compound	symmetry	theory	CBM effective mass [mₑ]
Ba4Sr2CaGeO8	#4	ML-DFT (r2SCAN)	1.29
NaLaSeO5	#15	ML-DFT (r2SCAN)	0.68
Cs2Y2CdHgCl6F6	Cc	ML-r2SCAN+rVV10	0.88
FeGe4P4	#1	ML-DFT (r2SCAN)	0.51
(C6H8N2)(C6Br2F4)	#2	ML-r2SCAN+rVV10	4.6
B4H2RbN5O6	#14	ML-r2SCAN+rVV10	8.0
LaBiAs3P3O12	#148	ML-r2SCAN+rVV10	2.72
LiCr2AgS4	R-3	ML-DFT (r2SCAN)	1.54
Zr2Sn3GeO12	P-1	ML-DFT (r2SCAN)	0.39
BaLu2I8	#12	ML-DFT (r2SCAN)	1.04
Ga5Al3Se12	#160	ML-r2SCAN+rVV10	0.199
Ge(SO4)2·2H2O	#14	ML-r2SCAN+rVV10	0.75
iron(III) oxybromide	#59	ML-r2SCAN+U+rVV10	3.0
NiBi3AsS2O6	#9	ML-DFT (r2SCAN)	0.58
Nd2(XeF2)5(NF6)6	#12	ML-r2SCAN+rVV10	6.3
KNiPO4	Pnma	ML-r2SCAN+U	16.9
Ba2Al2O5	#69	ML-DFT (r2SCAN)	0.53
Zr2SiN4	P21/c	ML-DFT (r2SCAN)	1.28
Rb3MoF7	#8	ML-r2SCAN+U	12.8
Rb2IClO4F4	#4	ML-DFT (r2SCAN)	3.5
GaAl15C8S8	#5	ML-DFT (r2SCAN)	0.40
FrRbHfBr6	#13	ML-r2SCAN+rVV10	4.4
MgPbF6	#149	ML-DFT (r2SCAN)	0.78
Na3PdGa3O8	#166	ML-DFT (r2SCAN)	1.03
Ra10(PO4)6Se	Immm	ML-DFT (r2SCAN)	0.54
SrYAgF6	P-31c	ML-DFT (r2SCAN)	0.65
TmNiP	F-43m	ML-DFT (r2SCAN)	0.74
Na2Ca2Co3S6	#113	ML-DFT (r2SCAN)	2.55
Mg2Ni4WO12	I4/mcm	ML-r2SCAN+U	1.72
Na(H2S)(SH)	#2	ML-r2SCAN+rVV10	0.51
MnGaAlO4	#63	ML-r2SCAN+U	0.37
USb12OsO24	R-3	ML-r2SCAN+rVV10	20.5